These calculated values have been blurred a little, so none is exact

| formula | symmetry | system | method | long-range migration barrier (along [0 0 1]) [eV] |
|---|---|---|---|---|
| HfZrO4 | Pc | interstitial K diffusion, ordered ferroelectric, charge +1 | approximate r2SCAN | 1.69 |